Estimates from a network trained on simulations for real and hypothetical materials (not first-principles results)

formula; space group; system; theory; remark; result
PbMg3Cd8Mn12 intermetallic; P1; -; ML-HSEsol; -; estimated band gap 0.00 eV
C6H5N3O3; Pmmm; -; ML-r²SCAN+rVV10; -; electron band mass 3.9 m₀
Ca2CoRu3Rh4 intermetallic; P-4m2; neutral V_{Rh}, Rh-rich; ML-DFT (r2SCAN); -; energy of formation 1.39 eV
As3 Bi1 O9; P2_1/c; -; ML-hybrid DFT (HSE06); -; high-frequency relative permittivity 3.55
H1 I1 Li2 O1; Pnma; I_{i}; ML-hybrid DFT (HSE06); further charges may be stable; transition level ε(+1/0) measured from the VBM 1.74 eV
strontium zinc molybdenum oxide (Sr2ZnMoO6); Fm-3m; -; ML-DFT (r2SCAN); -; shear modulus 65 GPa
cesium scandium copper sulfide (Cs2Sc4Cu4S9); C2/m; -; ML-DFT (r2SCAN); -; electron band mass 0.90 m₀
YRh on CdSe(0001); -; -; ML-DFT (r2SCAN); -; γ_int -0.84 J/m^2
ordered Al1.5Ga0.5O3; R-3; (11-23) slab, from the bulk band edges; ML-DFT (r2SCAN); -; ionization energy 7.37 eV
TiN(110)/1L-WSi2N4 contact; -; -; ML-r²SCAN+rVV10; -; energy per unit area to separate the interface into unrelaxed slabs 0.68 J/m^2
Co1 O48 Te12 Y11; P2_1/c; -; ML-r²SCAN+U; -; K0 121 GPa
Sn/β-Ga2O3(001) metal-semiconductor junction; -; -; ML-DFT (r2SCAN); -; γ_int 1.07 J/m^2
YBiAsIr2; P4/nmm; -; ML-DFT (r2SCAN); without LO-TO splitting; highest optical phonon frequency at Γ 258 cm⁻¹
As1 S3 Sc1; P2_1/c; -; ML-r²SCAN+D4; -; K0 35.0 GPa
potassium copper antimonide (K3Cu3Sb2); R-3m; -; ML-DFT (r2SCAN); -; ε(0) 12.0
Bi4 C1 Ge5 O18; Pm; -; ML-r²SCAN+D4; -; K0 53 GPa
orthorhombic RuB2(110)/cubic CdTe(110); -; -; ML-r²SCAN+rVV10 with HSE06 band edges; this method failed a lab check; n-type Schottky barrier height 0.01 eV
rubidium copper arsenide (Rb2CuAs); Cmcm; (011) slab, from the bulk band edges; ML-hybrid DFT (HSE06); -; ionization energy 2.31 eV
R-3m LiPb(10-11) on P63/mmc InBO3(10-12); -; -; ML-r²SCAN+rVV10; this method failed a lab check; ideal work of separation 1.71 J/m^2
Ra6YAc(GaO3)6; R-3; -; ML-PBE0; -; estimated band gap 5.53 eV
TiCu2Zn intermetallic; Fm-3m; (110) slab; ML-BEEF-vdW, on RPBE's structures; -; E_ads(H) from BEEF-vdW -0.69 eV
potassium tungsten oxide (K2W2O7); P-1; F_{O}; ML-r²SCAN with HSE06 band edges; further charges may be stable; transition level ε(+1/0) measured from the VBM 3.74 eV
a-Na29In19Te52; -; -; ML-DFT (r2SCAN); a learned potential made the glass; low-frequency dielectric constant 17.6
interface between PdSb and a-HfO2, with 4.5 interfacial O atoms per nm²; -; -; ML-DFT (r2SCAN); a learned potential made the glass; work per unit area to separate the interface without relaxation 2.13 J/m^2